Values estimated by a neural network for real and hypothetical materials (not first-principles results).

rhombohedral BaSnF6(10-10) grown on chalcopyrite CuBS2(101)
functional: ML-r2SCAN+rVV10 with HSE06 band edges
valence offset (film less substrate): -5.6 eV

I41md NbP(001) on Pnma Ca2Si(001)
functional: ML-r2SCAN+rVV10
remark: this method failed a lab check
work of separation: 2.3 J/m²

Sr4La8MnRu3O24 (P-1)
functional: ML-HSE06 hybrid DFT
predicted band gap: 1.5 eV

a-Ta23.3Bi7.4O69.3
functional: ML-r2SCAN+rVV10
remark: a learned potential made the glass
density: 8.0 g/cm³

tetragonal copper gold aluminum telluride (CuAuAl2Te4) (No. 121), (001) face
functional: ML-r2SCAN+rVV10
ionization energy: 5.0 eV

orthorhombic yttrium cobalt sulfide (YCo2S) (No. 63)
functional: ML-r2SCAN+rVV10
formation energy: -0.9 eV per atom

triclinic Cd16Mg4Se5S15 (No. 2), substitutional Br on the Se site (Br(Se))
functional: ML-r2SCAN+rVV10 with HSE06 band edges
remark: further charges may be stable
transition level above valence band (+1/0): 2.2 eV

Pm-3m ZrRu(110) on I41/amd ZrSiO4(100)
functional: ML-r2SCAN+rVV10 with HSE06 band edges
remark: this method failed a lab check
electron barrier: 1.6 eV